Formula	Space group	Method	Mean linear thermal expansion at 300 K [ppm/K]
trigonal Cd$_{3}$Te$_{2}$O	P3m1, #156	ML-r²SCAN+rVV10	5.3